Formula & Functional & Remark & E [GPa] \\
\hline
amorphous Ge13Se48Te28Sb11 & ML-r²SCAN+rVV10 & a learned potential made the glass & 17.1 \\